# Approximate values from a learned model for materials that may not exist (not simulated directly)

formula, method, ΔG_seg (bulk → GB) [eV]
platinum in aluminum at 400 K, ML-DFT-r2SCAN, -0.58
H in Al at 750 K, ML-DFT-r2SCAN, -0.18
thallium in aluminum at 400 K, ML-DFT-r2SCAN, -0.77
selenium in aluminum at 800 K, ML-DFT-r2SCAN, -0.87
iridium in gold at 550 K, ML-DFT-r2SCAN, -0.06
B in Co at 450 K, ML-DFT-r2SCAN, -1.48
gold in platinum at 650 K, ML-DFT-r2SCAN, -0.16
iron in tantalum at 600 K, ML-DFT-r2SCAN, -0.92